Predictions of a model fitted to DFT for known or invented materials (not calculations)

When IrFe6S5 (Immm) is calculated with ML-DFT-r2SCAN, the reflectivity at 650 nm is 52 %.
We ran ML-DFT-r2SCAN on Zn2CrS3 (Imm2) and found that its phonon free energy at 50 K is 38 meV per atom.
When Lu6O5In (C2/m) is calculated with ML-DFT-r2SCAN, the calculated density is 11 g/cm^3.
When TlAgZrF6 (P312) is calculated with ML-r²SCAN shifted to the HSE06 gap, the long-wavelength birefringence is 0.016.
We ran ML-DFT-r2SCAN on the (010) surface plane of Si2O3(CO3) (Pmn21) and found that its average surface stress (f_xx + f_yy)/2 (positive in tension) is 0.2 N/m.
We ran ML-DFT-r2SCAN on Mg8In3Cu2PdRh3 (Cm) and found that its Im ε_inter at ħω = 1 eV is 29.
When InRu3Pt3W3Au6 (Pmn21) is calculated with ML-DFT-r2SCAN, the Pugh's ratio B/G is 3.5.
We ran ML-r²SCAN+U on AcTaO4 (C2/c) and found that its phonon free energy at 600 K is -70 meV per atom.
When Sr2Y2O2S3 (C2/m) is calculated with ML-DFT-r2SCAN, the elastic constant C33 is 110 GPa.
When Zr3Ir5Re2 (P4/mbm) is calculated with ML-DFT-r2SCAN, the mean sound speed is 3.0 km/s.
We ran ML-DFT-r2SCAN on TaRe8 (I4/mmm) and found that its ρλ along the most favorable axis is 6.6 ×10⁻¹⁶ Ω m².
We ran ML-DFT-r2SCAN on Mg48Cu3Ag21Ru8 (Pmma) and found that its ρ × λ (worst axis) is 33 ×10⁻¹⁶ Ω m².
When Po2HBrCl2F2 (I-42m) is calculated with ML-DFT-HSE06, the estimated direct band gap is 2.4 eV.
We ran ML-DFT-r2SCAN on K2Sr2(CO3)3 (I213) and found that its phonon free energy at 298 K is 55 meV per atom.
We ran ML-r²SCAN+rVV10 on ordered Bi2Se1.5S1.5 (P1) and found that its elastic constant C66 is 21 GPa.
When Lu2Co2Ge (Immm) is calculated with ML-DFT-r2SCAN, the spin wave (SW) bandwidth W_SW is 814 meV.